Estimated by a model fitted to DFT

Task: estimate the ML-estimated r²SCAN+rVV10 result for MoTe2(001) (P2_1/m) on a Sm(0001) (P6_3/mmc) substrate.
Answer: work of separation 1.93 J/m²

Q: What does ML-estimated r²SCAN+rVV10 give for PtCoO2(0001) (R-3m) on a PrH2(110) (Fm-3m) substrate?
A: The work of separation is 4.16 J/m².

Task: estimate the ML-estimated r²SCAN+rVV10 result for P6/mmm NbAu2(10-11) on P4/mmm FePt(001).
Answer: work of separation 4.77 J/m²

Task: estimate the ML-estimated r²SCAN+rVV10 result for TiSe(10-10) (P6_3/mmc) on a BAs(110) (F-43m) substrate (remark: this method failed a lab check: work of separation).
Answer: work of separation 0.83 J/m²

Q: What does ML-estimated r²SCAN+rVV10 give for RbAlF4(001) (P4/mbm) on an Y2Ti2O7(100) (Fd-3m) substrate?
A: The work of separation is 0.23 J/m².

Q: What does ML-estimated r²SCAN+rVV10 give for Sn-terminated CaSnO3(010) (orthorhombic perovskite structure) with an AgMg(110) overlayer (remark: this method failed a lab check: a work of adhesion's change between two substrates)?
A: The work of separation is 2.08 J/m².

Task: estimate the ML-estimated r²SCAN+rVV10 result for P21/m Nb2Se3(10-1) on Pa-3 PdAs2(110).
Answer: work of separation 0.63 J/m²

Q: What does ML-estimated r²SCAN+rVV10 give for Ni(001) on PdSi(111) (MnP structure) (remark: this method has passed no lab check, and failed one on pairs that react)?
A: The work of separation is 4.17 J/m².

Q: What does ML-estimated r²SCAN+rVV10 give for Pm-3m Ni3Si(100) on Fd-3m Si(100) (remark: this method failed a lab check: work of separation)?
A: The work of separation is 3.89 J/m².

Q: What does ML-estimated r²SCAN+rVV10 give for Ba2ZnAs2(010) (Ibam) on a CdUO4(010) (Cmmm) substrate?
A: The work of separation is 0.79 J/m².

Q: What does ML-estimated r²SCAN+rVV10 give for WB(001) (I4_1/amd) on an AlF3(01-12) (R-3c) substrate (remark: this method failed a lab check: work of separation)?
A: The work of separation is 0.49 J/m².

Task: estimate the ML-estimated r²SCAN+rVV10 result for RuB2(100) (Pmmn) on a MgF2(101) (P4_2/mnm) substrate (remark: this method failed a lab check: work of separation).
Answer: work of separation 0.74 J/m²

Q: What does ML-estimated r²SCAN+rVV10 give for Ti3AlC(100) (Pm-3m) on a SrO(100) (Fm-3m) substrate (remark: this method failed a lab check: work of separation)?
A: The work of separation is 1.23 J/m².

Task: estimate the ML-estimated r²SCAN+rVV10 result for Y2Si2O7(110) (C2/m) on a BN(0001) (P6_3/mmc) substrate.
Answer: work of separation 0.33 J/m²

Q: What does ML-estimated r²SCAN+rVV10 give for Na(110) (Im-3m) on a CdZnTe2(112) (P-4m2) [zincblende (110)] substrate (remark: this method failed a lab check: work of separation)?
A: The work of separation is 0.74 J/m².

Q: What does ML-estimated r²SCAN+rVV10 give for ScPt(110) (Pm-3m) on an In2Ge2O7(010) (C2/m) substrate (remark: this method failed a lab check: work of separation)?
A: The work of separation is 2.74 J/m².